Task: estimate the ML-r2SCAN+U+rVV10 result for V2BrClF4 (P21/m).
Answer: μ0M 0.023 T

Task: estimate the ML-r2SCAN result for orthorhombic zirconium chromium silicide (Zr2CrSi6) (No. 21).
Answer: μ0M 0.004 T

Task: estimate the ML-r2SCAN result for rhombohedral niobium ruthenium germanide (Nb8Ru13Ge7) (No. 160).
Answer: μ0M 0.034 T

Q: What does ML-r2SCAN give for tetragonal Fe3Ag3Al2 intermetallic (No. 123)?
A: The μ0M is 0.668 T.